Machine-learning estimates, not calculations

Task: estimate the ML-estimated r2SCAN+rVV10 result for a P4mm PbTiO3(100)/P4_12_12 TeO2(100) junction.
Answer: ideal work of separation (W_sep) 1.12 J m-2

Q: What does ML-estimated r2SCAN+rVV10 give for a P6_3/mmc V2GaC(0001)/Immm CsO(010) junction (remark: this method failed a lab check: work of separation)?
A: The ideal work of separation (W_sep) is 2.07 J m-2.

Task: estimate the ML-estimated r2SCAN+rVV10 result for Na(110) in contact with tugarinovite-structured WO2(100) (remark: this method has passed no lab check, and failed one on pairs that react).
Answer: separation work 1.06 J m-2

Task: estimate the ML-estimated r2SCAN+rVV10 result for a P2_1/m HfSe3(10-1)/I-42d SiO2(110) junction.
Answer: ideal work of separation (W_sep) 0.84 J m-2

Task: estimate the ML-estimated r2SCAN+rVV10 result for a P6_3/mmc Os(0001)/R-3c LaCuO3(11-20) junction.
Answer: ideal work of separation (W_sep) 2.91 J m-2

Q: What does ML-estimated r2SCAN+rVV10 give for Fm-3m Au(100) on P4/mmm NbRu(110)?
A: The ideal work of separation (W_sep) is 3.74 J m-2.

Q: What does ML-estimated r2SCAN+rVV10 give for Cd(0001) on LaB6(111) (calcium hexaboride structure) (remark: this method has passed no lab check, and failed one on pairs that react)?
A: The separation work is 0.94 J m-2.

Task: estimate the ML-estimated r2SCAN+rVV10 result for a C2/m HgCdO2(100)/Fm-3m SrTe(100) junction.
Answer: ideal work of separation (W_sep) 0.97 J m-2

Q: What does ML-estimated r2SCAN+rVV10 give for Pnma Cr3C(001) on P4/mmm CoPt(101)?
A: The ideal work of separation (W_sep) is 5.01 J m-2.

Task: estimate the ML-estimated r2SCAN+rVV10 result for P63/mmc Sr(10-11) on Pnma LaAsTe(001) (remark: this method failed a lab check: work of separation).
Answer: ideal work of separation (W_sep) 1.44 J m-2

Q: What does ML-estimated r2SCAN+rVV10 give for Pmn21 Cu2MgSiSe4(010) on Pnnm CaCl2(010)?
A: The ideal work of separation (W_sep) is 0.39 J m-2.

Task: estimate the ML-estimated r2SCAN+rVV10 result for a P6_3mc BeO(11-20)/P2_12_12_1 BaGeO3(001) junction.
Answer: ideal work of separation (W_sep) 0.73 J m-2